Task: estimate the ML-DFT-HSE06 result for CaBeTe2 (I-42d).
Answer: estimated bandgap 2.65 eV

Q: What does ML-GW (G0W0@r2SCAN) give for ZnSr3S6O2 (Cm)?
A: The estimated bandgap is 3.61 eV.

Q: What does ML-DFT-HSE06 give for C10H8I2N2Zn (C2/c)?
A: The estimated bandgap is 3.33 eV.

Q: What does ML-DFT-HSE06 give for GaSrLiO3 (Cc)?
A: The estimated bandgap is 5.02 eV.

Q: What does ML-DFT-HSE06 give for NiCuTe3 (P21/m)?
A: The estimated bandgap is 0.00 eV.

Q: What does ML-HSE06+D3 give for CoGeN2 (I-42d)?
A: The estimated bandgap is 2.85 eV.

Task: estimate the ML-DFT-HSE06 result for CaSr2TeO6 (Fm-3m).
Answer: estimated bandgap 5.30 eV

Task: estimate the ML-GW (G0W0@r2SCAN) result for Cd3BeSe3S (P21/c).
Answer: estimated bandgap 2.54 eV

Q: What does ML-DFT-HSE06 give for C6H6CaCl2N2O (Pc)?
A: The estimated bandgap is 4.83 eV.

Q: What does ML-DFT-HSE06 give for InCoSr2O5 (Cmc21)?
A: The estimated bandgap is 3.28 eV.

Task: estimate the ML-DFT-HSE06 result for C4H6PtS6 (P21/c).
Answer: estimated bandgap 2.03 eV

Q: What does ML-DFT-HSE06 give for Si3Sb4 (Pnma)?
A: The estimated bandgap is 0.35 eV.